# ML estimates for possibly hypothetical materials

[ML-r²SCAN] WGaPt4 [Pmmm], (101) surface: workfunction = 5.20 eV
[ML-r²SCAN+rVV10] rhombohedral Pt₂CuAu₄(11-20) slab [R-3m]: workfunction = 5.33 eV
[ML-r²SCAN] monoclinic Gd₄P₇Ir₃Pd₅(210) slab [C2]: workfunction = 4.21 eV
[ML-r²SCAN+rVV10] orthorhombic Sc₃GeS₂(112) slab [Immm]: workfunction = 3.37 eV